Surrogate-model predictions

1. 4H-carborundum, Cl_i-O_i pair: ML-predicted HSE06 hybrid DFT binding energy ((Cl_i-O_i) (q = -1) formed from Cl_i (q = -1) + O_i (q = 0), positive means attraction) 1.75 eV
2. diamond (carbon), Be_C-Cr_i pair: ML-predicted HSE06 hybrid DFT binding energy (Fermi level in the middle of the gap, positive means attraction) 4.54 eV
3. CuAu-I ordered InGaAs2 in P-4m2, Be on Ga's site next to Sr on In's site, an ordered alloy: surrogate HSE06 hybrid DFT binding energy (neutral defects, positive means attraction) 0.13 eV
4. ordered Hf0.5Zr0.5O2 in No. 7, Li_Hf-Re_Zr pair, ordered alloy phase: surrogate HSE06 hybrid DFT binding energy (Fermi level at the conduction band minimum, positive means attraction) -1.18 eV